## glassy Zr₀.₆₁Hf₀.₁₈La₀.₁₃Ti₀.₀₈O₁.₉₃₅
ML-r2SCAN+rVV10 results
remark: a learned potential made the glass
Young's modulus: 129 GPa

## amorphous Zr55Au35Ta10 oxide
ML-r2SCAN+rVV10 results
remark: a learned potential made the glass
Young's modulus: 100 GPa